{"compound": "Ba3EuSF7", "space_group": "P63/mmc", "method": "ML-r²SCAN", "valence-band hole effective mass [m_e]": 6.7}